Compound; Space group; Case; Functional; Remark; Result
sodium(110) coating on N-terminated molybdenum mononitride (11−20) (δ-MoN type); -; -; ML-r2SCAN+rVV10; this method failed a lab check; ideal work of separation 1.2 J/m²
glassy hafnium silicon niobium oxide (Si/(Hf+Si+Nb) = 0.15, Nb/(Hf+Si+Nb) = 0.08); -; -; ML-r2SCAN with HSE06's shift; "a learned potential made the glass; this method failed a lab check"; predicted Eg (Tauc) 4.6 eV
Y6RbI10; P-1; (010) surface, from the bulk band edges; ML-r2SCAN+rVV10; -; IP 3.5 eV
Sr2La2NiTa2N7; Immm, no. 71; Va_N (q = 0) center, at the N-rich extreme; ML-r2SCAN meta-GGA; -; energy of formation 2.1 eV
Co9Ti3Si16B2O50; P-1, no. 2; -; ML-r2SCAN+U and HSE06; -; εs 7
lead(111) coating on ditungsten boride (101) (CuAl2 type); -; -; ML-r2SCAN+rVV10; this method failed a lab check; ideal work of separation 2.4 J/m²
Tm5SnSi2; I4/mcm, no. 140; -; ML-r2SCAN meta-GGA; -; formation energy -0.8 eV atom⁻¹
Al0.1875Ga0.8125As0.9375Sb0.0625/In0.875Ga0.125As heterojunction, (001) orientation, at the in-plane lattice constant of GaAs; -; -; ML-HSE06 + SOC; this method failed a lab check; conduction-band offset (In0.875Ga0.125As minus Al0.1875Ga0.8125As0.9375Sb0.0625) -0.7 eV
amorphous In23As54Si23; -; -; ML-r2SCAN+rVV10; a learned potential made the glass; Young's modulus 51 GPa
Mg9Si5; P6_3/m, no. 176; temperature: 300; ML-r2SCAN meta-GGA; -; directionally averaged lattice thermal conductivity κl at 300 K for a monoisotopic composition (Peierls–Boltzmann equation, r2SCAN) 2.5 W/m·K
stack of two Nb2SnSe4 monolayers; -; -; ML-r2SCAN+rVV10; this method failed a lab check; W_sep 0.37 J/m²
K0.5Ag0.5SbO3/KTa0.25Nb0.75O3 on KNbO3(001); -; -; an ML model of a dielectric-dependent hybrid + SOC; this method failed a lab check; conduction-band offset (KTa0.25Nb0.75O3 minus K0.5Ag0.5SbO3) 1.5 eV